Li2N5Ti2V in C2 / ML-r²SCAN / mass density 4.0 g/cm³
Mn4SiNi2 in C2/m / ML-r²SCAN / N(EF) 0.49 per eV per atom
Cu3Rh8SnS16 in R3m / ML-r²SCAN / spin polarization P of the electric current -5 %
HoLi3P2 in P-3m1 / ML-r²SCAN / E_coh per atom 3.8 eV atom⁻¹
AgMgZr in I4mm / ML-r²SCAN / P-wave velocity VP 4.5 km/s
GeO5Os2 in Pmc2_1 / ML-r²SCAN / μ_0M_s 0.00 T
amorphous Si48B26Mg26 oxide / ML-r2SCAN+rVV10 (remark: a learned potential made the glass) / mean number of nearest neighbours around a cation 3.9
As4Ba2NiPd3 in P-4m2 / ML-r²SCAN / elastic constant C11 130 GPa
CaFe2La2 in Immm / ML-r²SCAN / lowest volume plasmon energy Ep 10 eV
Ag2MgN4O12 in P2_1/c / ML-r²SCAN / Debye temperature (ΘD) 254 K
InGeO3 in P-31m / ML-GW (G0W0@r2SCAN) / estimated direct gap Eg,dir with spin-orbit coupling included 3.8 eV
In2Pd7Sn2 in C2/m / ML-r²SCAN / imaginary part of the relative permittivity at 633 nm 13
Au3Ge4La6PtY2 in R3m / ML-r²SCAN (remark: probably metallic, and in good metals electrons carry most of the heat) / minimum lattice thermal conductivity 0.46 W m-1 K-1
Ni3O6S in R3 / ML-r2SCAN+U and HSE06 / integrated molar absorption coefficient of the strongest IR band 2299 km/mol
CInOSc in P6_3mc / ML-r²SCAN / integrated molar absorption coefficient of the strongest IR band 2798 km/mol
tetragonal BaCu2O2(001) deposited on cubic germanium(111) / ML-r2SCAN+rVV10 with HSE06 band edges / conduction band offset (film relative to the substrate) 0.6 eV
Ga6IrSc2 in Cmmm / ML-r²SCAN / solar absorptance αs (opaque) 41 %
AlReB4 in Pbam / ML-r²SCAN / elastic constant C44 143 GPa
Au4Ba3In6YZr3 in P-1 / ML-r²SCAN / optical reflectivity R at 633 nm 52 %
AsCdPSn in I2_12_12_1 / ML-r²SCAN / vt 2.3 km/s
junction between Zn0.6875Mg0.3125S0.125Te0.875 and GaP1−xSbx (x = 0.875) (substrate: GaSb(001)) / ML-HSE06 with spin–orbit coupling / estimated band gap Eg of the second layer 0.52 eV
K2TiTeS2 in Cmcm, interstitial S, in the growth that favours it most / ML-r2SCAN+rVV10 with HSE06 band edges (remark: further charges may be stable) / formation energy at the VBM for charge state +2 0.9 eV
NaO7V3 in Pmn2_1 / ML-r2SCAN+U / energy of the next same-spin conduction band above the lowest conduction band 0.0 eV
Al3MgSn3 in R-3 / ML-r²SCAN / ε2^inter(1 eV) 68
BrF3HMnY in P2/m / ML-HSE06 / estimated Eg^dir 4.8 eV
Eu3Co8Si4 in I4/mmm / ML-r²SCAN / unsigned degree of spin polarisation at EF 29 %
AgBa8CuPd2Pt4 in Cmm2 / ML-r²SCAN / CIELAB lightness L* 69
Ba4Gd4K3LiSe12 in P312 / ML-r²SCAN / paramagnetic Curie–Weiss temperature -13 K
Cu6GeRh2 in P-1 / ML-r²SCAN / optical reflectivity R at 450 nm 55 %
Cs3Ce3Ge6Se10S5 in Cmcm / ML-r2SCAN+rVV10 / μ_0M_s 0.02 T
Ag2Al6F2O9 in Cc / ML-r²SCAN / αh 10
Y4Zn6PtAu in Fmmm / ML-r²SCAN / universal elastic anisotropy (AU) 0.4